Compound & Symmetry & Case & Functional & Remark & Result \\
\hline
Tl$_{2}$HgSnSe$_{4}$ & I$\bar{4}$2m, no. 121 & - & ML-r2SCANh & - & static dielectric constant ε$_{0}$ 28.4 \\
Pm$\bar{3}$n Nb$_{3}$Te(100) contact to P6$_{3}$/mmc LaSeF(0001) & - & - & ML-r2SCAN+rVV10 with HSE06 band edges & this method failed a lab check & n-type barrier height -0.09 eV \\
amorphous Mg-doped SiO$_{2}$ (16 cation % Mg) & - & - & ML-HSE06 hybrid DFT & a learned potential made the glass & estimated band gap including tail states 5.74 eV \\
CuC$_{3}$N$_{3}$H$_{4}$Zn & P$\bar{1}$, no. 2 & - & ML-r2SCAN+rVV10 & without LO-TO splitting & highest Γ-point phonon frequency 3349 cm^-1 \\
CrSi2-type niobium digermanide & - & migration of the Ge interstitial, path: the easiest & ML-r2SCAN on a learned potential's paths & - & migration barrier 0.25 eV \\
Ce$_{2}$Sc$_{2}$TiC$_{3}$N$_{2}$ & Fm$\bar{3}$m, no. 225 & - & ML-HSE06 hybrid DFT & - & estimated electronic band gap 0.00 eV \\
CsLiMg$_{8}$H$_{2}$F$_{16}$ & C2, no. 5 & - & ML-HSE06 hybrid DFT & - & estimated electronic band gap 7.15 eV \\
Cu$_{6}$CrGa (0001) surface & R$\bar{3}$m, no. 166 & - & ML-RPBE & - & E$_{ads}$(N) from RPBE 0.57 eV \\
BiCuTiO$_{4}$ & Pca2$_{1}$, no. 29 & - & ML-HSE06 hybrid DFT & - & ε$_{∞}$ 5.75 \\
La$_{3}$Al (110) surface & Pm$\bar{3}$m, no. 221 & - & ML-r2SCAN meta-GGA & - & surface energy γ 0.90 J/m2 \\
Ru$_{2}$Rh (110) surface & Fd$\bar{3}$m, no. 227 & - & ML-r2SCAN meta-GGA & - & vacuum work function 4.54 eV \\
Hf$_{4}$C$_{2}$SbTe & P$\bar{6}$m2, no. 187 & - & ML-r2SCAN meta-GGA & - & modulus of rigidity (G) 85 GPa \\
Sr$_{2}$CaBr$_{6}$ & P4$_{2}$/mnm, no. 136 & - & ML-r2SCAN+rVV10 & - & effective mass of holes 2.16 m_e \\
Pt(001) on a NaTaO$_{3}$(001) substrate & - & - & ML-r2SCAN+rVV10 with HSE06 band edges & - & n-type barrier height 0.96 eV \\
Ra2NpAgNO4 & P1 & - & ML-r2SCAN meta-GGA & - & effective mass of holes 4.1 m_e \\
amorphous Ge0.6Y0.4O1.8 on GaN & - & - & ML-r2SCAN with hybrid band edges & a learned potential made the glass; this method failed a lab check & conduction band discontinuity (barrier for electrons) 1.26 eV \\
Mn3In9Fe3Au9Cl32 & C2/c & - & ML-r2SCAN+rVV10 & - & average electron effective mass 4.1 m_e \\
P2$_{1}$2$_{1}$2$_{1}$ BeO$_{2}$H$_{2}$(011) on top of P$\bar{4}$m2 InGaSb$_{2}$(112) [zincblende (110)] & - & - & ML-r2SCAN+rVV10 with HSE06 band edges & - & valence band offset of BeO$_{2}$H$_{2}$ with respect to InGaSb$_{2}$ -4.65 eV \\
Cs2Cl & R-3m & (31-42) surface & ML-r2SCAN meta-GGA & - & surface energy γ 0.07 J/m2 \\
Be$_{2}$CdSiTe$_{4}$ & Pmn2$_{1}$, no. 31 & Te-site vacancy (V$_\text{Te}$) & ML-HSE06 hybrid DFT & further charges may be stable & (0/-1) defect level above the top of the valence band 1.17 eV \\
silica (SiO$_{2}$) & Pnnm, no. 58 & (103)-oriented surface & ML-r2SCAN meta-GGA & - & surface energy γ 1.25 J/m2 \\
Hf$_{2}$Zn & I4/mmm, no. 139 & - & ML-r2SCAN meta-GGA & - & resistivity ρ at 300 K 31.2 μΩ·cm \\
Ca$_{4}$CuSi$_{2}$Pd$_{4}$Pt & P$\bar{6}$2m, no. 189 & - & ML-r2SCAN meta-GGA & - & resistivity ρ at 300 K 22.5 μΩ·cm \\
Cu(111) on a Ti-terminated Ti$_{2}$AlC(0001) substrate & - & - & ML-r2SCAN+rVV10 & this method failed a lab check & W$_{sep}$ 4.30 J/m2 \\
Li$_{2}$Ta$_{2}$TeO$_{9}$ (11$\bar{2}$6) surface & R3c, no. 161 & - & ML-r2SCAN meta-GGA & - & surface energy γ 1.34 J/m2 \\
Sr$_{5}$GeS$_{6}$ & C2/m, no. 12 & - & ML-HSE06 hybrid DFT & - & ε$_{∞}$ 5.03 \\
amorphous Si57Mg37Al6 oxide & - & - & ML-r2SCAN+rVV10 & a learned potential made the glass & elastic modulus 89 GPa \\
Zn(N3)2 & C2 & interstitial H & an ML model of the study of a defect (r2SCAN, against HSE06's band edges) & further charges may be stable & defect formation energy at mid-gap under the most favorable growth conditions 1.49 eV \\
Pm$\bar{3}$m SrZrO$_{3}$(110) on top of C2/c BiO$_{2}$(100) & - & - & ML-r2SCAN+rVV10 with HSE06 band edges & - & valence band offset of SrZrO$_{3}$ with respect to BiO$_{2}$ -0.01 eV \\
CuZn(110) on a SrMoO$_{4}$(001) substrate & - & - & ML-r2SCAN+rVV10 & this method failed a lab check & W$_{sep}$ 0.50 J/m2 \\
BaRu$_{2}$O$_{6}$ & P$\bar{3}$1m, no. 162 & Ba vacancy migration, ion charge: 2, path: the easiest & ML-r2SCAN on a learned potential's paths & - & migration barrier 2.08 eV \\
crystalline MoZrN$_{2}$/ZrO$_{2}$ gate stack, with 2 interfacial O atoms per nm² & - & - & ML-r2SCAN meta-GGA & a learned potential made the glass; this method failed a lab check & EWF 4.09 eV \\